Estimates, from a fitted model

Columns: ML-estimated shear modulus [GPa]; ML-estimated melting point [K]; ML-estimated θ_D [K]; ML-estimated bulk modulus [GPa]; ML-estimated mean atomic volume [Å³]
Co0.99Ni0.01P (Pnma, no. 62) = 104 1400 560 180 11.68
Ta2CN = 196 3300 500 360 10.71
Zr0.96Sc0.04O1.9804 = 90 2700 580 180 11.41
B4N = 210 2200 1400 210 7.24
YGeI2 = 12.2 1100 170 22 33.8
B2Se3 (Ia-3) = 10.5 690 180 16 22.7
Mn2.95Ca0.05TeO6 = 51 1700 440 130 12.10
Cd2Si0.79Sn0.184Ge0.016S0.01 = 27.1 810 230 59 22.5
C3Ti4Zn = 122 2300 710 170 11.98
Sr2Si0.5Ge0.5 = 18.0 1400 230 31 33.6
Ta0.75Nb0.25C0.99 = 215 3900 630 330 10.98
CuSeS4 = 11.5 550 220 20 22.7
TaVIr = 109 2300 320 270 15.22
TbPS = 57 1900 360 100 19.81
Gd2SrY2O7 = 70 2400 430 130 14.62
PtCu2 = 63 1400 320 190 12.94
Mo0.9Ta0.1 = 129 2800 430 260 15.72
Ca0.37Cu0.63O = 38.7 1500 360 78 12.09
CrNi5RhW = 108 1700 420 220 11.97
Ti2AlN0.68C0.32 = 121 2300 720 160 13.20
FeZn2 (P63/mmc, no. 194) = 44.0 1100 330 110 13.54
BNbV = 169 2500 650 240 12.07
TiB2C2 = 180 2600 1000 210 8.23
Mg3Li9La2P7 = 44.5 1500 490 52 18.10
ordered Sr0.5Ca0.5Se = 32.1 2200 290 49 28.0
GdRh3C0.32B0.68 = 71 1800 320 180 14.46
Hf3Tm2Cd3P8 = 45.9 1800 300 90 21.0
Ta6Ti7 = 30.4 2000 190 140 17.77
Ta2Sb = 55 2100 240 130 19.36
Nd4CdTiIrFe2 = 24.7 1100 200 66 22.9
O1.5Zr0.5Al20.2 (Fd-3m, no. 227) = 40.2 1000 440 90 16.59